These calculated values have been blurred a little, so none is exact

{"compound": "monoclinic HfO2", "system": "F-on-O substitution and a single O vacancy side by side", "method": "approximate HSE06", "transition level above valence band (-1/-2) [eV]": 5.61}